Properties predicted by machine learning for materials that may not exist (not first-principles results)

crystal & space group & functional & hyperbolic bandwidth [eV] \\
\hline
NiCuAl2 & P4/mmm & ML-r2SCAN & 0.000 \\
La$_{2}$Rh$_{2}$Zn & Immm & ML-r2SCAN & 0.000 \\
SrCa$_{9}$Y$_{2}$Zn$_{24}$ & R3m & ML-r2SCAN & 0.000 \\
NdPdAsH & P-3m1 & ML-r2SCAN & 0.016 \\
Mn5N & Cmmm & ML-r2SCAN & 0.000 \\
Sr2NiPdZn4 & P4/mmm & ML-r2SCAN & 0.000 \\
BaMgZnCu$_{2}$ & I4mm & ML-r2SCAN & 0.000 \\
Na$_{3}$Np$_{2}$Ag$_{3}$F$_{16}$ & I4/mmm & ML-r2SCAN+U & 0.008 \\
Ni$_{3}$Zn$_{2}$In$_{2}$ & C2/m & ML-r2SCAN & 0.000 \\
CaSc$_{3}$Ti$_{3}$Au & Cmcm & ML-r2SCAN & 0.000 \\
Ti$_{5}$CuSb$_{3}$ & P6$_{3}$/mcm & ML-r2SCAN & 0.000 \\
ScRhGa$_{5}$ & P4/mmm & ML-r2SCAN & 0.000 \\
La2InZn3Ru4 & Cmmm & ML-r2SCAN & 0.000 \\
La$_{2}$NiAuN & P4/mmm & ML-r2SCAN & 0.000 \\
CaYGa6 & P-31m & ML-r2SCAN & 0.000 \\
Zr$_{8}$Sc$_{4}$Co$_{6}$As$_{15}$ & F222 & ML-r2SCAN & 0.000 \\
MgInNi8Bi3Pt2 & P4/mmm & ML-r2SCAN & 0.000 \\
Y$_{3}$MnSiSb$_{4}$Rh$_{3}$ & C2/m & ML-r2SCAN & 0.000 \\
Zr$_{4}$PtPd$_{2}$ & C2/m & ML-r2SCAN & 0.000 \\
Pt3Sn2Si2 & C2/m & ML-r2SCAN & 0.000 \\
LaScGa & P4/nmm & ML-r2SCAN & 0.000 \\
Sc$_{2}$RhAu & P4/mmm & ML-r2SCAN & 0.000 \\
Y$_{5}$GaAl$_{4}$ & P4/mmm & ML-r2SCAN & 0.000 \\
Sr$_{2}$Ce$_{3}$Ge$_{7}$ & P$\bar{6}$2m & ML-r2SCAN & 0.000 \\